Task: estimate the ML-r2SCAN+rVV10 result for Y2MoO4(SbO3)2 (C2/c).
Answer: shear elastic modulus 63 GPa

Task: estimate the ML-DFT-r2SCAN result for MgIn2S4 (P4122).
Answer: electron effective mass m* 0.186 m₀

Q: What does ML-DFT-r2SCAN give for Ca2SnS3 (Immm)?
A: The m_h is 0.312 m₀.

Task: estimate the ML-r2SCAN with HSE06 band edges result for the point defect V(O) in Ba2InAlO5 (Imma) (remark: further charges may be stable).
Answer: (+1/0) charge transition level above the VBM 2.39 eV

Q: What does ML-DFT-r2SCAN give for NaPrTiO4 (P4/nmm)?
A: The electron effective mass m* is 0.87 m₀.

Task: estimate the ML-r2SCANh result for Cu3Sn2O7 (Cmc2_1) (remark: without LO-TO splitting).
Answer: top zone-centre optical mode 698 cm^-1

Q: What does ML-r2SCAN+rVV10 with HSE06 band edges give for I-42d CuGaTe2(110) covered by Fm-3m Pt(100) (remark: this method failed a lab check)?
A: The n-type SBH is 0.65 eV.

Q: What does ML-DFT-r2SCAN give for V4RuRh3 (P-31m)?
A: The plasma frequency is 3.46 eV.

Q: What does ML-DFT-HSE06 give for the point defect H(i) in AgPtO2 (P2/m) (remark: further charges may be stable)?
A: The (0/-1) charge transition level above the VBM is 1.66 eV.

Task: estimate the ML-r2SCAN+rVV10 with HSE06 band edges result for the point defect F(Se) in CuAlP2Se6 (R3) (remark: further charges may be stable).
Answer: (+1/0) charge transition level above the VBM 0.59 eV

Q: What does ML-r2SCAN+rVV10 with HSE06 band edges give for R-3m NaLuS2(10-14) covered by R-3m PdCoO2(01-12), coincidence cell 2 (remark: this method failed a lab check)?
A: The n-type SBH is 1.73 eV.

Q: What does ML-DFT-HSE06 give for TlAs3S8 (C2/c)?
A: The ε_∞ is 6.17.

Task: estimate the ML-DFT-r2SCAN result for an amorphous SiO2–HfO2 dielectric stack incorporating a layer of Dy–Po–O with cation fractions of 50% Dy and 50% Po (remark: a learned potential made the glass; this method failed a lab check; the HfO2 is largely crystalline).
Answer: change in threshold voltage -0.721 V

Q: What does ML-DFT-r2SCAN give for NiRu15Si16 (Fm-3m)?
A: The shear elastic modulus is 111 GPa.

Q: What does ML-DFT-r2SCAN give for NiCoF5 (Immm)?
A: The estimated E_gap is 0.80 eV.

Task: estimate the ML-DFT-r2SCAN result for the Al3Ti/amorphous HfSiO4 interface (remark: a learned potential made the glass; this method failed a lab check).
Answer: effective work function of the metal on the dielectric 3.90 eV

Q: What does ML-DFT-r2SCAN give for La3TiAl2Cu2Hg12Te2 (P-4m2)?
A: The heat of formation is -0.38 eV/atom.

Task: estimate the ML-r2SCAN+rVV10 result for the point defect V(Se)[0] in Ba2BiInSe5 (Cmc2_1) (Se-rich).
Answer: E_form 2.27 eV

Q: What does ML-DFT-r2SCAN give for Hf4Sc3Zn2FeAu (Cmcm)?
A: The heat of formation is -0.26 eV/atom.

Task: estimate the ML-r2SCAN+rVV10 result for the As(0001)/1L-GeS junction.
Answer: W_ad (unrelaxed) 0.32 J m⁻²

Q: What does ML-r2SCAN with HSE06 band edges give for Mo on Re's site in Na5ReO6 (C2/m) (remark: further charges may be stable)?
A: The (0/-1) charge transition level above the VBM is 1.64 eV.

Task: estimate the ML-r2SCAN+rVV10 result for K3Mg2ICl6 (I4/mmm).
Answer: compression modulus 27.3 GPa

Q: What does ML-PBEsol+SOC give for Te4Si (P4/nmm)?
A: The resistivity ρ at 300 K is 51 micro-ohm cm.

Q: What does ML-HSE06+SOC give for the InxAl1−xP (x = 0.8125)–In0.625Al0.375As0.9375P0.0625 heterointerface (substrate: In0.3125Ga0.6875P(001)) (remark: this method failed a lab check)?
A: The band offset CBM(second layer) − CBM(first layer) is -0.19 eV.